Values estimated by a neural network for known or invented materials (not simulated directly):

compound; symmetry; system; functional; remark; result
GaAl2P3; Cc; -; ML-r2SCAN+rVV10, without spin-orbit coupling, averaged at 300 K, over all directions; -; mean hole mass 0.61 mₑ
junction between β-(AlxIn1−x)2O3 (x = 0.75) and β-AlGaO3, pseudomorphic on β-Al1.25In0.5Ga0.25O3(−201); -; -; an ML model of a dielectric-dependent hybrid + spin-orbit coupling; this method failed a lab check; hole barrier from the first layer into the second 0.06 eV
Rb2As3Se8; P4bm; -; ML-r2SCAN+U, with HSE06's ε∞; -; static dielectric constant 7.9
InP(110) with a ScGa2 overlayer; -; -; ML-r2SCAN with HSE06 band edges; this method failed a lab check; electron barrier 0.17 eV
CaSiF6·2H2O; P21/c; -; ML-r2SCAN; -; hole mass 21.0 m_e
TlCd(NO2)3; R3; Tl vacancy (V_Tl); ML-r2SCAN with HSE06 band edges; further charges may be stable; transition level above valence band (0/-1) 1.03 eV
K(110)/Li2O(111); -; -; ML-r2SCAN+rVV10 with HSE06 band edges; -; electron barrier 3.52 eV
Ca2Sn3O8; C2/m; -; ML-HSE06; -; electronic permittivity 3.30
BiOBr(001) [P4/nmm] covered by CuI(110) [F-43m]; -; -; ML-r2SCAN+rVV10 with HSE06 band edges; -; valence offset (film less substrate) 2.33 eV
Nb0.52Sc0.48O0.95N0.71 glass; -; -; ML-r2SCAN+rVV10; a learned potential made the glass; Young's modulus 138 GPa
Si(111) with a HfRu overlayer, with interfacial Ti; -; -; ML-r2SCAN with HSE06 band edges; this method failed a lab check; electron barrier 0.41 eV
Fe(110)/C-terminated Ti3AlC(001); -; -; ML-r2SCAN+rVV10; this method failed a lab check; work of separation 3.95 J/m²